Surrogate-model predictions

- Cu₃Au(111) bonded to Mo-terminated SrMoO₃(001): ML-r²SCAN+rVV10 (remark: this method has passed no lab check, and failed one on pairs that react) work of interfacial separation per unit area 1.6 J m⁻²
- hexagonal Ti₂GaC(0001) covered by TaN(101̄1) (P6̄m2): ML-r²SCAN+rVV10 interface separation energy 4.4 J m⁻²